Machine-learning estimates for materials that may not exist.

- S-Ge-As glass (16 at.% Ge and 10 at.% As, balance S): ML-r2SCAN+D3 (remark: a learned potential made the glass) formation energy per atom (ΔEf) -0.1 eV atom⁻¹
- SiAlON glass (27.6 at.% Si, 8.7 at.% Al, 54.8 at.% O and 8.9 at.% N): ML-r2SCAN meta-GGA (remark: a learned potential made the glass) formation energy per atom (ΔEf) -2.6 eV atom⁻¹
- SiTaYON glass (14.1 at.% Si, 14.4 at.% Ta, 6.7 at.% Y, 46 at.% O and 18.8 at.% N): ML-r2SCAN meta-GGA (remark: a learned potential made the glass) formation energy per atom (ΔEf) -2.5 eV atom⁻¹
- Te-Ge-Ga glass (39 at.% Ge and 13 at.% Ga, balance Te): ML-r2SCAN+D3 (remark: a learned potential made the glass) formation energy per atom (ΔEf) 0.0 eV atom⁻¹
- Se-Si-S-Ga glass (15 at.% Si, 10 at.% S and 8 at.% Ga, balance Se): ML-r2SCAN+D3 (remark: a learned potential made the glass) formation energy per atom (ΔEf) -0.3 eV atom⁻¹
- amorphous Sb51Sc49 oxynitride with 39% N: ML-r2SCAN meta-GGA (remark: a learned potential made the glass) formation energy per atom (ΔEf) -1.8 eV atom⁻¹
- SiYTaON glass (19.8 at.% Si, 8.6 at.% Y, 7.6 at.% Ta, 49.3 at.% O and 14.7 at.% N): ML-r2SCAN meta-GGA (remark: a learned potential made the glass) formation energy per atom (ΔEf) -2.6 eV atom⁻¹
- Se-Ge-As glass (29 at.% Ge and 11 at.% As, balance Se): ML-r2SCAN+D3 (remark: a learned potential made the glass) formation energy per atom (ΔEf) -0.1 eV atom⁻¹
- amorphous Si40Al35Ta25 oxide: ML-r2SCAN meta-GGA (remark: a learned potential made the glass) formation energy per atom (ΔEf) -3.0 eV atom⁻¹
- amorphous Si60Mo26La14 oxide: ML-r2SCAN meta-GGA (remark: a learned potential made the glass) formation energy per atom (ΔEf) -2.9 eV atom⁻¹
- S-Se-Ge glass (40 at.% Se and 8 at.% Ge, balance S): ML-r2SCAN+D3 (remark: a learned potential made the glass) formation energy per atom (ΔEf) 0.0 eV atom⁻¹
- TaAlON glass (18.7 at.% Ta, 18.7 at.% Al, 37.5 at.% O and 25 at.% N): ML-r2SCAN meta-GGA (remark: a learned potential made the glass) formation energy per atom (ΔEf) -2.2 eV atom⁻¹